Machine-learning estimates, not calculations

With estimated HSE06, we obtain for the nearest-neighbour pair of a single C vacancy and one Bi atom in place of a host C atom in 4H-SiC (P63mc) a fixed-charge binding energy for Bi_C(-1) + v_C(0) → Bi_C–v_C(-1) of 3.22 eV. With ML-HSE06, we obtain for Lu substituting for Hf paired with Si in place of one O atom in o-HfO2 (Pca21) (remark: shallow levels aren't counted) a transition level below conduction band (+3/+1) of 3.1 eV.